Estimated by a model fitted to DFT

Task: estimate the ML-estimated hybrid DFT (HSE06) result for the Mg–W complex (Mg_Ga–W_Ga) in wurtzite GaN (remark: shallow levels aren't counted).
Answer: transition level above valence band (+2/+1) 1.64 eV

Q: What does ML-predicted hybrid DFT (HSE06) give for Te on O's site next to interstitial Cu in rutile GeO2 [P42/mnm] (remark: shallow levels aren't counted)?
A: The transition level above valence band (+5/+4) is 0 eV.

Q: What does surrogate hybrid DFT (HSE06) give for the Si–Sn complex (Si_Al–Sn_Al) in wurtzite AlN (remark: shallow levels aren't counted)?
A: The transition level above valence band (0/-2) is 5.42 eV.

Q: What does ML-hybrid DFT (HSE06) give for the Li–Ni complex (Li_B–Ni_B) in cubic BAs [F-43m] (remark: shallow levels aren't counted)?
A: The transition level above valence band (-2/-3) is 1.62 eV.

Task: estimate the estimated hybrid DFT (HSE06) result for the vacancy–Ni complex (V_P–Ni_i) in zincblende InP [F-43m] (remark: shallow levels aren't counted).
Answer: transition level above valence band (+3/+2) 0.11 eV

Task: estimate the estimated hybrid DFT (HSE06) result for the vacancy–Li complex (V_O–Li_i) in theta-Al2O3 (remark: shallow levels aren't counted).
Answer: transition level above valence band (+3/+1) 2.64 eV

Task: estimate the ML-hybrid DFT (HSE06) result for a defect pair of a Fe interstitial and a vanadium interstitial in diamond cubic Si [Fd-3m] (remark: shallow levels aren't counted).
Answer: transition level above valence band (+1/0) 0.89 eV

Task: estimate the ML-hybrid DFT (HSE06) result for Sc on Hf's site next to interstitial N in monoclinic HfO2 [P21/c] (remark: shallow levels aren't counted).
Answer: transition level above valence band (+1/0) 2.31 eV

Q: What does estimated hybrid DFT (HSE06) give for the Mg–N complex (Mg_Zr–N_i) in m-ZrO2 (remark: shallow levels aren't counted)?
A: The transition level above valence band (-3/-4) is 4.14 eV.

Q: What does ML-predicted hybrid DFT (HSE06) give for the Mo–Mo complex (Mo_Si–Mo_Si) in hafnon (HfSiO4) (remark: shallow levels aren't counted)?
A: The transition level above valence band (-2/-3) is 6.76 eV.

Task: estimate the surrogate hybrid DFT (HSE06) result for the Sn–Fe complex (Sn_Ga–Fe_i) in monoclinic InGaZnO4 [P2/m] (an ordered alloy) (remark: shallow levels aren't counted).
Answer: transition level above valence band (+3/+2) 1.16 eV

Task: estimate the ML-hybrid DFT (HSE06) result for the Sc–C complex (Sc_Ce–C_i) in ceria (CeO2) [Fm-3m] (remark: shallow levels aren't counted).
Answer: transition level above valence band (-1/-2) 3.27 eV